Machine-learning estimates for materials that may not exist (not first-principles results):

an ML model of the study of adsorption in HSE06 (starting from r2SCAN's structures) run on BReTa(11-21) slab (space group P-62m, No. 189) finished: HSE06 ΔE_ads(H) = -1.26 eV
ML-r2SCAN+rVV10 run on TaN(110)/1L-ZrS2 contact finished: work per unit area to rigidly separate the interface = 2.23 J/m2
ML-r2SCAN+rVV10 run on Pb(111) on top of TiO2(110) (rutile structure) (remark: this method failed a lab check) finished: work of separation = 0.79 J/m2
ML-HSE06 + SOC run on AlP/Ga0.3125Al0.6875P heterostructure, pseudomorphic on GaP(110) (remark: this method failed a lab check) finished: valence band offset of AlP with respect to Al0.6875Ga0.3125P = -0.19 eV